monoclinic Co2 Li5 Ni3 Sb20 in C2/m, no. 12
functional: ML-r²SCAN
plasma frequency: 2.43 eV

orthorhombic Ba1 Ca1 Na1 in Imma, no. 74
functional: ML-r2SCAN+rVV10
plasma frequency: 2.26 eV

monoclinic Al1 Ba2 Bi1 Pd6 in C2/m, no. 12
functional: ML-r2SCAN+rVV10
plasma frequency: 2.78 eV

trigonal Ag1 Al2 Si2 Y1 in P-3m1, no. 164
functional: ML-r²SCAN
plasma frequency: 4.86 eV

monoclinic Ag1 Ga1 Ir1 Mg2 in P21/m, no. 11
functional: ML-r²SCAN
plasma frequency: 4.66 eV

orthorhombic Ag2 Ca1 in Cmcm, no. 63
functional: ML-r²SCAN
plasma frequency: 5.25 eV

tetragonal In8 Pd3 Pt1 S15 Se5 in I-4m2, no. 119
functional: ML-r2SCAN+rVV10, from the Fermi surface
mean plasma frequency: 0.87 eV

orthorhombic Au1 Hf1 Ir1 in Cmcm, no. 63
functional: ML-r²SCAN
plasma frequency: 4.07 eV